ML estimates for possibly hypothetical materials (not simulated directly)

ML-r2SCAN predicts that the neutral oxygen vacancy in Ni3SnO6 (R3) (O-rich) has a formation energy E_f of 2.65 eV.
ML-r2SCAN predicts that the (01-15) surface of Zr2Ir3Al (R-3m) has a surface energy of 2.17 J m-2.
ML-r2SCAN gives Na8ZrO6 (R-3) a modulus of elasticity in shear of 35.5 GPa.
ML-r2SCAN gives La8Ni2Rh (P6mm) an estimated electronic band gap of 0.00 eV.
ML-r²SCAN with HSE06 band edges predicts that ZrRh3 on AlGaSb2(110) (remark: this method failed a lab check) has a φ_Bn of 0.50 eV.
ML-r2SCAN gives TiVW(013) (Imma) a surface energy of 2.78 J m-2.
ML-r2SCAN gives a-Ge0.49Hf0.26B0.25Ox (remark: a learned potential made the glass) a static relative permittivity of 8.2.
ML-r²SCAN with HSE06 band edges gives the Ti3Au/AlGaAs2(001) contact (remark: this method failed a lab check) a φ_Bn of 0.79 eV.
ML-r2SCAN predicts that Y6MoO12 (R-3) (at 300 K) has a κ_lat without phonon-isotope scattering of 3.8 W/m-K.
ML-r2SCAN predicts that CaPtIn5 (P4/mmm) has a modulus of elasticity in shear of 28.2 GPa.
ML-r²SCAN+rVV10 predicts that a-Zn–As–Te–S (28 at.% Zn, 17 at.% As, 36 at.% Te and 19 at.% S) (remark: a learned potential made the glass) has a modulus of elasticity in tension of 28.7 GPa.
ML-RPBE gives V2Si(0001) (P-3m1) an adsorption energy of atomic nitrogen at the GGA-RPBE level of -1.84 eV.